Estimated by a model fitted to DFT

CaAg(010) deposited on Ta2N(0001); estimated r2SCAN+rVV10; separation work: 2.29 J/m2
VIr3(110) deposited on V6Si5(011); estimated r2SCAN+rVV10; separation work: 4.83 J/m2
InSe(0001) [P63/mmc] deposited on SrGd2O4(100); estimated r2SCAN+rVV10; separation work: 0.33 J/m2
OsSb2(101) deposited on CdTe(110); estimated r2SCAN+rVV10; separation work: 0.9 J/m2
LiAlO2(100) with a CuZn(110) overlayer; estimated r2SCAN+rVV10 (remark: this method failed a lab check: a work of adhesion's change between two substrates); ideal work of separation (W_sep): 0.52 J/m2
PbBr2(001) deposited on Na2Se(111); estimated r2SCAN+rVV10; separation work: 0.46 J/m2
Ru(10-11) deposited on ZrC(100); estimated r2SCAN+rVV10; separation work: 3.39 J/m2
HfB2(10-11) deposited on cubic TaN(100); estimated r2SCAN+rVV10; separation work: 3.15 J/m2
Ag(110) deposited on VRh3(100); estimated r2SCAN+rVV10; separation work: 3.01 J/m2
P4/mmm CoPt(101) on P-6m2 ZrTe(10-10); estimated r2SCAN+rVV10; separation work: 1.43 J/m2
CaMgC2O6(10-11) deposited on BaNiO3(10-10); estimated r2SCAN+rVV10; separation work: 0.93 J/m2
CuInSe2(110) deposited on MgAl2O4(110); estimated r2SCAN+rVV10; separation work: 0.92 J/m2
Pm-3n V3Sb(111) on I41md TaAs(001); estimated r2SCAN+rVV10; separation work: 4.76 J/m2
Li2O(111) deposited on hexagonal CdSe(0001)A; estimated r2SCAN+rVV10; separation work: 0.46 J/m2
MoB2(10−14) with a CuAu(101) overlayer; estimated r2SCAN+rVV10 (remark: this method has passed no lab check, and failed one on pairs that react); ideal work of separation (W_sep): 2.78 J/m2
Nb2O5(110) with a Cr(110) overlayer; estimated r2SCAN+rVV10 (remark: this method failed a lab check: a work of adhesion's change between two substrates); ideal work of separation (W_sep): 1.86 J/m2
TeO2(110) deposited on HgF2(111); estimated r2SCAN+rVV10; separation work: 0.71 J/m2
GaAs(100) deposited on t-HfO2(001); estimated r2SCAN+rVV10; separation work: 0.54 J/m2
V3Si(111) deposited on BP(111)B; estimated r2SCAN+rVV10 (remark: this method failed a lab check: work of separation); separation work: 3.81 J/m2
Pm-3n Nb3Au(110) on Pm-3m Sr3BiN(110); estimated r2SCAN+rVV10 (remark: this method failed a lab check: work of separation); separation work: 2.53 J/m2
YB6(111) deposited on MgRh2O4(111); estimated r2SCAN+rVV10 (remark: this method failed a lab check: work of separation); separation work: 2.58 J/m2
TaSe3(10-1) deposited on Ti2AlC(0001); estimated r2SCAN+rVV10; separation work: 2.71 J/m2
Pm-3m LaCd(111) on I4/mmm NbPd3(112); estimated r2SCAN+rVV10; separation work: 2.67 J/m2
Ni(100) deposited on Ir3Ge7(110); estimated r2SCAN+rVV10; separation work: 3.75 J/m2